Surrogate-model predictions for materials that may not exist:

According to ML-r2SCAN+rVV10, a Th5CoSb3(10-10) slab in P63/mcm has a work function of 3.84 eV.

According to ML-r²SCAN, a Ta2NbAu3(031) slab in Pmma has a work function of 4.63 eV.

According to ML-r2SCAN+rVV10, a Ba3Mn2Sb5Pd3Rh4(310) slab in Cmc21 has a work function of 3.62 eV.

According to ML-r²SCAN, the (001) surface of SrYb2In12Ir4 in C2/c has a work function of 3.68 eV.

At the ML-r²SCAN level, a Fe7Co2(01-11) slab in P-3m1 shows a work function of 4.03 eV.

At the ML-r²SCAN level, the (001) surface of Ni2Sb in P4/nmm shows a work function of 4.44 eV.

At the ML-r²SCAN level, a CaHf3Sc8C12(11-1) slab in Cm shows a work function of 3.06 eV.

At the ML-r2SCAN+rVV10 level, the (001) surface of CsIr4Al3Bi in P4/nmm shows a work function of 1.82 eV.

According to ML-r²SCAN, a Ca3AlGaGe3(0001) slab in P3m1 has a work function of 2.10 eV.

At the ML-r²SCAN level, a HfIn(130) slab in Cmcm shows a work function of 4.29 eV.

At the ML-r²SCAN level, the (210) surface of MnCoP in Pnma shows a work function of 4.55 eV.

At the ML-r²SCAN level, a Sc2VOSn2(001) slab in I4/mmm shows a work function of 4.13 eV.